These notes report only estimates from a machine-learned model of what the named methods would give, not calculations or measurements. Some random noise has been added.

For the binding energy (positive if they attract) (between neutral defects) of a defect pair of a N interstitial defect and a N interstitial defect in monoclinic O<sub>2</sub>Zr, surrogate HSE06 yields 3.2 eV.
With surrogate HSE06, the pairing energy for neutral pair from neutral constituents (energy released on pairing) for Au on Sn's site next to Se on O's site in rutile SnO2 (P42/mnm) is about 1.0 eV.
What does surrogate HSE06 give for the binding energy (positive if they attract) (between neutral defects) of a defect pair of a sodium interstitial defect and a cobalt interstitial defect (Na_i–Co_i) in bixbyite In2O3 (Ia-3)? about 0.7 eV.
We report the surrogate HSE06 pairing energy (> 0 is attractive) for neutral defects for a Zr–Cl defect pair (Zr_{Ca}–Clᵢ) in fluorite calcium fluoride as about 8.3 eV.
Surrogate HSE06 predicts the binding energy for neutral defects (positive means attraction) for Be at a substitutional site paired with Te at a substitutional site (Be(C)–Te(C)) in carbon (Fd3̄m) to be about 7.5 eV.
The surrogate HSE06 functional places the Eb (positive means attraction) for neutral defects for the Cd_Zn–O_Te center in cubic ZnTe at 0.8 eV.
With exchange and correlation described by surrogate HSE06, the complex binding energy for neutral pair from neutral constituents (isolated defects minus complex) for a Bi-for-N substitution next to an interstitial Cr atom in h-boron nitride (No. 194) is 0.2 eV.
The entry for a defect pair in single-layer MoS2 with an added Mn atom on top of the layer next to a single Mo adatom (remark: all defects neutral) records the surrogate HSE06 pairwise binding energy as about 1.8 eV.
